# Properties predicted by machine learning (not simulated directly)

CsAsO₂F₂ (Pnma, No. 62)
functional: ML-r²SCAN
clamped-ion dielectric permittivity ε(∞): 2.16

YSiBO5 (C2/c)
functional: ML-r²SCAN
clamped-ion dielectric permittivity ε(∞): 3.30

GaGeInS (P1̄, No. 2)
functional: ML-r2SCAN and r2SCAN+rVV10
clamped-ion dielectric permittivity ε(∞): 12.0

Rb₂Li₂ZrS₄ (C222, No. 21)
functional: ML-r²SCAN
electronic dielectric permittivity εel (r2SCAN meta-GGA): 3.62

NaNbO3 (R3c)
functional: ML-r²SCAN
clamped-ion dielectric permittivity ε(∞): 4.76

HoAl3(BO3)4 (R3)
functional: ML-r²SCAN
clamped-ion dielectric permittivity ε(∞): 3.08

CsLuW2O8 (P2/c)
functional: ML-r²SCAN
clamped-ion dielectric permittivity ε(∞): 3.75

Y₅Co₃Mo₂O₁₆ (P2₁, No. 4)
functional: ML-HSE
clamped-ion dielectric permittivity ε(∞): 4.92

neodymium disulfide (P2₁/c, No. 14)
functional: ML-r²SCAN
clamped-ion dielectric permittivity ε(∞): 8.4

Rb₂HgTiS₄ (Fddd, No. 70)
functional: ML-r2SCAN and r2SCAN+rVV10
clamped-ion dielectric permittivity ε(∞): 4.30

Na2InBH8 (I41/a)
functional: ML-HSE
clamped-ion dielectric permittivity ε(∞): 2.73

RbLi9N4O3 (Pm-3m)
functional: ML-HSE
clamped-ion dielectric permittivity ε(∞): 3.44

cubic perovskite cesium magnesium fluoride
functional: ML-r²SCAN
clamped-ion dielectric permittivity ε(∞): 2.29

MnO2 (Fd-3m)
functional: ML-r²SCAN
electronic dielectric permittivity εel (r2SCAN meta-GGA): 6.57

SnInF₆ (P1̄, No. 2)
functional: ML-HSE
clamped-ion dielectric permittivity ε(∞): 2.37

Ba₁₆Sn₇GeS₃₂ (P1, No. 1)
functional: ML-r²SCAN
electronic dielectric permittivity εel (r2SCAN meta-GGA): 4.93

CaYAsS (C2/m, No. 12)
functional: ML-r2SCAN and r2SCAN+rVV10
clamped-ion dielectric permittivity ε(∞): 7.78

CsGdBeS₃ (Cmcm, No. 63)
functional: ML-r²SCAN
electronic dielectric permittivity εel (r2SCAN meta-GGA): 4.37

SrScCrO₄ (Pnma, No. 62)
functional: ML-HSE
clamped-ion dielectric permittivity ε(∞): 4.32

Zr₇InRuPb₂O₁₉ (Pmn2₁, No. 31)
functional: ML-PBE0
clamped-ion dielectric permittivity ε(∞): 4.90

MgBeTi₂V₂O₈ (C222₁, No. 20)
functional: ML-r2SCAN+U and HSE06
clamped-ion dielectric permittivity ε(∞): 4.98

Ni₂Ta₂O₇ (C2/m, No. 12)
functional: ML-r2SCAN+U and HSE06
clamped-ion dielectric permittivity ε(∞): 3.93

tin monosulfide (P2₁/m, No. 11)
functional: ML-HSE
clamped-ion dielectric permittivity ε(∞): 13.0

gamma-lithium orthovanadate
functional: ML-r²SCAN
clamped-ion dielectric permittivity ε(∞): 3.00

RbInAl2S4 (I422)
functional: ML-r²SCAN
electronic dielectric permittivity εel (r2SCAN meta-GGA): 4.93

K₃NaInCl₆ (R3̄c, No. 167)
functional: ML-HSE
clamped-ion dielectric permittivity ε(∞): 2.73

Sr₂SiSe₄ (Ama2, No. 40)
functional: ML-r²SCAN
electronic dielectric permittivity εel (r2SCAN meta-GGA): 5.09

C₁₂H₂₄Br₂YN₆O₇ (C2, No. 5)
functional: ML-HSE
clamped-ion dielectric permittivity ε(∞): 2.58

Cs3NbTe2S2 (Cmm2)
functional: ML-HSE
clamped-ion dielectric permittivity ε(∞): 3.89

Cd₂InSbTe₂ (C2/m, No. 12)
functional: ML-HSE06, on the structure from r2SCAN+rVV10
ε∞ (HSE06): 9.4

yttrium orthosilicate (C2/c, No. 15)
functional: ML-r²SCAN
clamped-ion dielectric permittivity ε(∞): 3.28

CaC₂O₄N₄H₆ (P2₁/c, No. 14)
functional: ML-HSE
clamped-ion dielectric permittivity ε(∞): 2.52